A fitted model's guesses for materials that may not exist (not simulated directly):

With ML-r2SCAN+rVV10, we obtain for EuAl2Te2S2 (space group C2/c) (at 300 K) a κ_lat without phonon-isotope scattering of 1.6 W m⁻¹ K⁻¹. With ML-r²SCAN, we obtain for UO3 (space group P212121) an average LTC at 300 K excluding isotope scattering, from r2SCAN Boltzmann transport calculations of 4 W m⁻¹ K⁻¹. With ML-r2SCAN+U, we obtain for CaFeO(AsO4) (space group C2/c) (at 300 K) a κ_lat without phonon-isotope scattering of 3.1 W m⁻¹ K⁻¹. Calculations on BaLu2O4 (space group Fd-3m) (at 300 K) with ML-r²SCAN yield a κ_lat without phonon-isotope scattering of 8 W m⁻¹ K⁻¹. Calculations on Sm6OsO12 (space group R-3) (at 300 K) with ML-r²SCAN yield a κ_lat without phonon-isotope scattering of 4 W m⁻¹ K⁻¹. With ML-r2SCAN+U, we obtain for Mg4Mn3Cd2I6Br12 (space group P-4) (at 300 K) a κ_lat without phonon-isotope scattering of 0.6 W m⁻¹ K⁻¹. Calculations on C3H7NO5 (space group P2_1/c) (temperature: 300) with ML-r²SCAN yield an average LTC at 300 K excluding isotope scattering, from r2SCAN Boltzmann transport calculations of 1.6 W m⁻¹ K⁻¹. Calculations on SrGeSiS4 (space group P21/m) (at 300 K) with ML-r2SCAN+rVV10 yield a κ_lat without phonon-isotope scattering of 2.1 W m⁻¹ K⁻¹. Calculations on CdGa4Si2As12Se17 (space group P4mm) (at 300 K) with ML-r2SCAN+rVV10 yield a κ_lat without phonon-isotope scattering of 1.3 W m⁻¹ K⁻¹. With ML-r²SCAN, we obtain for Ba6Mn3Sn3SbSe16 (space group R3c) (temperature: 300) an average LTC at 300 K excluding isotope scattering, from r2SCAN Boltzmann transport calculations of 0.4 W m⁻¹ K⁻¹. With ML-r²SCAN, we obtain for Ca2P6O17 (space group P2_1) an average LTC at 300 K excluding isotope scattering, from r2SCAN Boltzmann transport calculations of 1.0 W m⁻¹ K⁻¹. Calculations on CdI (space group P6_3/mmc) (temperature: 300) with ML-r2SCAN+rVV10 yield an average LTC at 300 K excluding isotope scattering, from r2SCAN Boltzmann transport calculations of 1.0 W m⁻¹ K⁻¹. With ML-r2SCAN+rVV10, we obtain for Sr2La2ZrSe6S (space group Pnma) (at 300 K) a κ_lat without phonon-isotope scattering of 1.1 W m⁻¹ K⁻¹. With ML-r2SCAN+U, we obtain for BaTi4S2O12 (space group P1) (at 300 K) a κ_lat without phonon-isotope scattering of 2.1 W m⁻¹ K⁻¹. With ML-r²SCAN, we obtain for Ge3SiTe8 (space group P3m1) (temperature: 300) an average LTC at 300 K excluding isotope scattering, from r2SCAN Boltzmann transport calculations of 1.4 W m⁻¹ K⁻¹. Calculations on Bi2OTe2 (space group C2/m) with ML-r2SCAN+rVV10 yield an average LTC at 300 K excluding isotope scattering, from r2SCAN Boltzmann transport calculations of 1.8 W m⁻¹ K⁻¹. Calculations on Rb7Pa7TiSe7S16 (space group P2_1/c) (at 300 K) with ML-r2SCAN+rVV10 yield a κ_lat without phonon-isotope scattering of 0.8 W m⁻¹ K⁻¹. With ML-r2SCAN+U, we obtain for MnAlTaO6 (space group P4_2nm) (at 300 K) a κ_lat without phonon-isotope scattering of 14 W m⁻¹ K⁻¹. With ML-r²SCAN, we obtain for Cs15Sr2Ca3Sn3P13 (space group P2_1/c) an average LTC at 300 K excluding isotope scattering, from r2SCAN Boltzmann transport calculations of 0.3 W m⁻¹ K⁻¹. Calculations on Rb4Hf3S14 (space group P4_12_12) with ML-r2SCAN+rVV10 yield an average LTC at 300 K excluding isotope scattering, from r2SCAN Boltzmann transport calculations of 0.7 W m⁻¹ K⁻¹. Calculations on Ba2Al2Te5 (space group Pc) with ML-r2SCAN+rVV10 yield an average LTC at 300 K excluding isotope scattering, from r2SCAN Boltzmann transport calculations of 0.4 W m⁻¹ K⁻¹. With ML-r2SCAN+rVV10, we obtain for Ge4S3Se (space group P6_3mc) an average LTC at 300 K excluding isotope scattering, from r2SCAN Boltzmann transport calculations of 6 W m⁻¹ K⁻¹. Calculations on Hf3Zr3C6O23 (space group C2/c) with ML-r²SCAN yield an average LTC at 300 K excluding isotope scattering, from r2SCAN Boltzmann transport calculations of 2.0 W m⁻¹ K⁻¹. With ML-r2SCAN+rVV10, we obtain for Ba2GeSe4 (space group Pnma) (temperature: 300) an average LTC at 300 K excluding isotope scattering, from r2SCAN Boltzmann transport calculations of 0.4 W m⁻¹ K⁻¹. With ML-r2SCAN+rVV10, we obtain for Sc2In2SnTe8 (space group Cmc2_1) an average LTC at 300 K excluding isotope scattering, from r2SCAN Boltzmann transport calculations of 1.5 W m⁻¹ K⁻¹. Calculations on Zn2SnGeN4 (space group P-1) (at 300 K) with ML-r²SCAN yield a κ_lat without phonon-isotope scattering of 38 W m⁻¹ K⁻¹. With ML-r2SCAN+rVV10, we obtain for ScBiSe3 (space group R3m) an average LTC at 300 K excluding isotope scattering, from r2SCAN Boltzmann transport calculations of 3 W m⁻¹ K⁻¹. Calculations on Nd3InSe6 (space group P2_12_12) (at 300 K) with ML-r2SCAN+rVV10 yield a κ_lat without phonon-isotope scattering of 1.4 W m⁻¹ K⁻¹. Calculations on MgVP4O12 (space group C2/c) (at 300 K) with ML-r2SCAN+U+rVV10 yield a κ_lat without phonon-isotope scattering of 2.1 W m⁻¹ K⁻¹. Calculations on Li4Cd2InVS8 (space group P2) (at 300 K) with ML-r2SCAN+rVV10 yield a κ_lat without phonon-isotope scattering of 3.0 W m⁻¹ K⁻¹. With ML-r2SCAN+rVV10, we obtain for Mg4ZnS5 (space group I4/m) (at 300 K) a κ_lat without phonon-isotope scattering of 5 W m⁻¹ K⁻¹. With ML-r²SCAN, we obtain for lithium iron nitride (space group C2) (at 300 K) a κ_lat without phonon-isotope scattering of 8 W m⁻¹ K⁻¹.